Machine-learning estimates, not calculations

zircon-type ZrSiO4, iron–lanthanum complex (Fe_Si–La_Zr) | estimated hybrid DFT (HSE06) | binding energy (positive if they attract) (Fermi level at the valence band's top) 0.29 eV
α-quartz silica, sulfur–zinc complex (S_O–Zn_Si) | ML-predicted hybrid DFT (HSE06) (remark: shallow levels aren't counted) | transition level below conduction band (+3/+2) 7.22 eV
zinc-blende indium phosphide in F-43m, No. 216, oxygen–vacancy complex (O_P–v_P) | ML-estimated hybrid DFT (HSE06) (remark: shallow levels aren't counted) | transition level above valence band (+2/0) 0.74 eV
rutile germanium dioxide, magnesium–silicon complex (Mg_Ge–Si_Ge) | ML-estimated hybrid DFT (HSE06) | binding energy (positive if they attract) (Mg_Ge(0) + Si_Ge(0) → Mg_Ge–Si_Ge(0)) 0.39 eV
wurtzite AlN in P63mc, Cl on N's site next to Sn on Al's site | estimated hybrid DFT (HSE06) (remark: shallow levels aren't counted) | transition level above valence band (+3/+1) 2.77 eV
4H-silicon carbide, bismuth–fluorine complex (Bi_C–F_C) | ML-estimated hybrid DFT (HSE06) (remark: shallow levels aren't counted) | transition level above valence band (+2/0) 2.18 eV
NiSi in Pnma, Zn migration by the vacancy mechanism, orthorhombic, on Si's site, paired with a vacancy of Si | estimated DFT (r2SCAN) | migration barrier 1.7 eV
rutile tin dioxide in P42/mnm, No. 136, zirconium–vacancy complex (Zr_Sn–v_O) | surrogate hybrid DFT (HSE06) (remark: shallow levels aren't counted) | transition level above valence band (+1/0) 2.67 eV